Formula	Space group	Method	Remark	Result
C4H5N3	C2/c	ML-r²SCAN+rVV10	-	formation energy -0.04 eV atom⁻¹
P63/mmc Lu(10-10) on P63/mmc Zr2N2S(0001)	-	ML-r²SCAN+rVV10 with HSE06 band edges	this method failed a lab check	Schottky barrier height for electrons -0.23 eV